Learned estimates of DFT results.

ML-DFT (r2SCAN) run on Si3Ir4C3 (Pm) finished: Debye sound velocity vD = 3.65 km s⁻¹
ML-DFT (r2SCAN) run on Ir4Sn6Nb5MnSc (P3m1) finished: Debye sound velocity vD = 2.91 km s⁻¹
ML-r2SCAN+U run on Gd2CoMnO6 (C2/c) finished: Debye sound velocity vD = 3.50 km s⁻¹
ML-DFT (r2SCAN) run on Co4Ge3Pt2Rh3 (R-3m) finished: Debye sound velocity vD = 2.72 km s⁻¹
ML-DFT (r2SCAN) run on ZnY6Si2 (Immm) finished: Debye sound velocity vD = 3.20 km s⁻¹
ML-DFT (r2SCAN) run on GaPd9Mg2 (P4/mmm) finished: Debye sound velocity vD = 2.23 km s⁻¹
ML-DFT (r2SCAN) run on Tb2O2In (P4/mbm) finished: Debye sound velocity vD = 2.62 km s⁻¹
ML-DFT (r2SCAN) run on Cd3B (R-3m) finished: Debye sound velocity vD = 1.92 km s⁻¹
ML-DFT (r2SCAN) run on Al3Zn2RhHf3 (P-62m) finished: Debye sound velocity vD = 3.47 km s⁻¹
ML-DFT (r2SCAN) run on Ta4Fe3CoB3Ru9 (Pm-3m) finished: Debye sound velocity vD = 3.83 km s⁻¹
ML-r2SCAN+rVV10 run on LaBa3Sb3 (Pnma) finished: Debye sound velocity vD = 2.03 km s⁻¹
ML-DFT (r2SCAN) run on Bi3GaZn2Al3Ti2 (C2/m) finished: Debye sound velocity vD = 2.20 km s⁻¹
ML-DFT (r2SCAN) run on Ni4PtCu4 (I4/mmm) finished: Debye sound velocity vD = 2.91 km s⁻¹
ML-DFT (r2SCAN) run on BaLu2As4O14 (P-1) finished: Debye sound velocity vD = 2.76 km s⁻¹
ML-DFT (r2SCAN) run on Nb5Si (Pm-3m) finished: Debye sound velocity vD = 2.93 km s⁻¹
ML-DFT (r2SCAN) run on Ti4Al3Cu13RuPt (P-6m2) finished: Debye sound velocity vD = 3.11 km s⁻¹